NaAu2Sb2 (C2/m) was studied in ML-r2SCAN+rVV10, where its bulk modulus B equals 59 GPa.

Within ML-r²SCAN, Pd₁₆Si₁₅As (R3) is found to have a bulk modulus B of 159 GPa.